Neural-network predictions for possibly hypothetical materials (not first-principles results).

monoclinic GaLiNaKAs₂ in P2₁/c, at a temperature of 300 K by ML-r²SCAN+rVV10 -> lattice thermal conductivity (k_L) 2.06 W/mK
rhombohedral PtPdBa₂Te₆ in R3̄m by ML-r2SCAN -> absorptive part of the interband relative permittivity at 0.75 eV 30.4